Estimates, from a fitted model

For each compound: ML-estimated average atomic volume [Å³/atom]; ML-estimated formation energy [eV/atom]
ThSbAu: 25.2, -0.89
Th₂Ge₄Pd₅: 18.04, -0.81
NaScPa₂O₇: 13.26, -3.64
U₂InAu₂: 23.0, -0.37